Estimates for ideal, clean interfaces

Task: estimate the surrogate r²SCAN+rVV10 result for Pm-3m PrHg(111) on P-3m1 Ta2C(01-11).
Answer: work of separation W_sep 2.3 J m⁻²

Task: estimate the surrogate r²SCAN+rVV10 result for a TiGa3(101) [I4/mmm]/copper antimony disulfide (001) [Pnma] stack (remark: this method failed a lab check: work of separation).
Answer: work of separation W_sep 1.44 J m⁻²

Q: What does surrogate r²SCAN+rVV10 give for a palladium(110) [Fm-3m]/Ba2ZrO4(001) [I4/mmm] stack (remark: this method failed a lab check: work of separation)?
A: The work of separation W_sep is 1.21 J m⁻².

Task: estimate the surrogate r²SCAN+rVV10 result for P63/mmc RhTe(10-10) on P63/mmc Hf(10-11).
Answer: work of separation W_sep 3.47 J m⁻²

Task: estimate the surrogate r²SCAN+rVV10 result for a vanadium aluminum carbide (0001) [P63/mmc]/gallium antimonide (111)B [F-43m] stack (remark: this method failed a lab check: work of separation).
Answer: work of separation W_sep 3.43 J m⁻²

Task: estimate the surrogate r²SCAN+rVV10 result for Fm-3m Rh(110) on Cmc21 HfGeTe4(010) (remark: this method failed a lab check: work of separation).
Answer: work of separation W_sep 2.21 J m⁻²

Task: estimate the surrogate r²SCAN+rVV10 result for a CaMg2Bi2(0001) [P-3m1]/Ca5P3O12F(0001) [P63/m] stack.
Answer: work of separation W_sep 0.95 J m⁻²

Q: What does surrogate r²SCAN+rVV10 give for the Si-terminated pentatungsten trisilicide (110)–potassium(110) interface (remark: this method has passed no lab check, and failed one on pairs that react)?
A: The work of separation W_sep is 1.04 J m⁻².

Q: What does surrogate r²SCAN+rVV10 give for a Mo5Ge3(110) [I4/mcm]/HgIn(01-12) [R-3m] stack?
A: The work of separation W_sep is 2.22 J m⁻².

Q: What does surrogate r²SCAN+rVV10 give for a rubidium bromide (100) [Fm-3m]/zirconia(100) [Pca21] stack?
A: The work of separation W_sep is 0.54 J m⁻².

Task: estimate the surrogate r²SCAN+rVV10 result for P63/mmc Cr2AlC(0001) on Im-3m Nb(111).
Answer: work of separation W_sep 4.31 J m⁻²

Q: What does surrogate r²SCAN+rVV10 give for P42/mnm TaO2(110) on Fm-3m YPo(100)?
A: The work of separation W_sep is 1.07 J m⁻².

Task: estimate the surrogate r²SCAN+rVV10 result for P6222 TaGe2(0001) on C2/c Nb2O5(100) (remark: this method failed a lab check: work of separation).
Answer: work of separation W_sep 1.51 J m⁻²

Task: estimate the surrogate r²SCAN+rVV10 result for P-3m1 TiTe2(0001) on P4/mbm Nb3B2(100).
Answer: work of separation W_sep 1.76 J m⁻²

Task: estimate the surrogate r²SCAN+rVV10 result for I4/m Ti5Te4(110) on Fm-3m CoSi2(110).
Answer: work of separation W_sep 1.43 J m⁻²

Q: What does surrogate r²SCAN+rVV10 give for an AuZn(100) [Pm-3m]/calcium chromate (100) [I41/amd] stack (remark: this method failed a lab check: work of separation)?
A: The work of separation W_sep is 1.1 J m⁻².